We used a machine-learned model to estimate what the named method would give for every value below; these are not calculations or measurements. Some random noise has been added.

In the estimated r2SCAN+rVV10 description of Rh(111) deposited over 10.7 atoms of Mg per square nanometre on LaAlO3(10-10) (rhombohedral perovskite structure) (remark: this method failed a lab check: a work of adhesion's change between two substrates), the impurity-modified work of separation is 1.5 J/m².
Property: binding energy of the added interstitial; system: Ru at an interstitial site bound to the vacancy-centred GaV cluster in germanium (remark: all defects neutral); estimated HSE06 value: 3.53 eV.
The complex binding energy (sum of the two neutral formation energies minus that of the neutral pair) obtained with estimated HSE06 for interstitial Co and one Fe atom in an interstitial position in adjacent positions in the CeO2 (Fm-3m) lattice is about 0.87 eV.
[estimated r2SCAN] The segregation energy (best interface site versus semiconductor bulk, negative values favour pile-up) for the Zn_i defect at the junction of ScGa (relaxed from COD 2310243) and SiGe(001) (remark: an idealized interface) is -1.1 eV.
We consider a pair of adjacent defects in SiGe, ordered as zinc blende (the real alloy is random) comprising an extra Co atom between lattice sites and substitutional Cu on the Si site, for which the estimated HSE06 defect binding energy (pair and separate parts all uncharged, positive means bound) is 1.3 eV.
Checked the estimated HSE06 neutral binding energy (referenced to the two isolated neutral defects, positive if pairing is favoured) for an interstitial N atom and Cl substituting for O side by side in Al2O3 (C2/m) and got 2.3 eV.
With estimated HSE06, the binding energy (drop in energy from two distant neutral defects to one neutral pair) for substitutional W on the Ge site and the Mn-on-Ge substitution on neighbouring sites in SiGe, ordered as zinc blende (the real alloy is random) is 0.7 eV.
The table lists the estimated HSE06 incremental interstitial binding energy for the defect in silicon made by adding the Cu interstitial to a cluster of four Se substituted next to a vacancy (remark: all defects neutral) as 1.43 eV.
With exchange and correlation described by estimated r2SCAN, the interface segregation energy (lowest-energy interface site minus semiconductor bulk site) for a substitutional Se atom at the interface of Ge(001) with an overlayer of Zn (hcp) (remark: an idealized interface) is -2.7 eV.
For a film of NiAl(110) on Ti-ended TiB2(0001) (aluminium diboride structure) with C at an areal density of 5.7 nm^-2 at the interface (remark: not checked against measurements), estimated r2SCAN gives the relaxed film-substrate work of separation as about 3.8 J/m².
The interfacial work of separation (both surfaces relaxed, impurity retained by the one that binds it more strongly) that estimated r2SCAN assigns to the Os(0001)/TiO2(100) (rutile structure) stack with H at 0.80 monolayer coverage between the layers (remark: not checked against measurements) is 0.41 J/m2.
In the case of a complex of the O monovacancy and Mn at an interstitial site at nearest-neighbour separation in β-Ga2O3, the neutral-state binding energy from estimated HSE06 is 1.8 eV.
For monolayer MoS2 containing the Se-on-S substitution and a vacancy on the Mo sublattice as nearest neighbours, the defect binding energy (pair and separate parts all uncharged, positive means bound) expected from estimated HSE06 is 0.61 eV.
Estimated HSE06 | a defect pair in In0.5Ga0.5As, with In and Ga in alternate (001) planes (the real alloy is mostly random) with a single Ag interstitial next to substitutional Si on the As site | binding energy (neutral pair relative to its separate neutral parts, positive if bound) | 0.6 eV
With estimated r2SCAN, the interfacial dopant segregation energy for substitutional P on the Ge site at the interface between NiSi and Ge(110) (remark: an idealized interface) is about -1.5 eV.
The defect-pair binding energy (all species neutral, positive for attraction) for the first-neighbour pair formed by substitutional Cl and substitutional H in Ge (Fd-3m), according to estimated HSE06, is about 1.7 eV.
